compound, symmetry, theory, ΔEf [eV atom⁻¹]
Rh₂CrO₆, P4₂/mnm, ML-r²SCAN, -1.4